ML-r2SCAN gives MgAlON [No. 29] a largest shear piezoelectric strain coefficient of 12 pC/N. ML-r2SCAN predicts that NaScSiO4 [Pna21] has a largest shear piezoelectric strain coefficient of 7 pC/N. ML-r2SCAN gives LiGaCO4 [Pna21] a largest shear piezoelectric strain coefficient of 9 pC/N. ML-r2SCAN predicts that LaGe2ClO5 [No. 29] has a largest shear piezoelectric strain coefficient of 9 pC/N. ML-r2SCAN+rVV10 and r2SCAN predicts that Cu2WS4 [No. 111] has a largest shear piezoelectric strain coefficient of 4 pC/N. ML-r2SCAN gives Hg3BeSe4 [No. 31] a largest shear piezoelectric strain coefficient of 13 pC/N. ML-r2SCAN gives B2Se3 [Cc] a largest shear piezoelectric strain coefficient of 5 pC/N. ML-r2SCAN gives TTCP (Ca4O(PO4)2) a largest shear piezoelectric strain coefficient of 5 pC/N.